Surrogate-model predictions

hcp Lu(0001)/tetragonal Zr2Ni(110); estimated r2SCAN+rVV10; separation work: 3 J/m²
cubic AgCl(100)/zinc-blende BeTe(110); estimated r2SCAN+rVV10; separation work: 0.8 J/m²